Ce2SiI2(0001) surface in P-3m1 by ML-r2SCAN+rVV10 → valence band maximum below the vacuum level 4.63 eV
Cu6GeWSe8(10-10) surface in P6_3mc by ML-r2SCAN+rVV10 → valence band maximum below the vacuum level 4.87 eV
Hf2Y3LaP2N10(100) surface in Amm2 by ML-r2SCAN meta-GGA → valence band maximum below the vacuum level 3.61 eV
RbCsTa2Mo2O12 in P312, (0001) surface by ML-r2SCAN meta-GGA → valence band maximum below the vacuum level 5.89 eV